{"compound": "KNbO₃/PbZrO₃ grown on YInO₃(001)", "method": "an ML model of a dielectric-dependent hybrid + spin-orbit coupling", "remark": "this method failed a lab check", "valence-band edge of the first layer above that of the second layer [eV]": -0.73}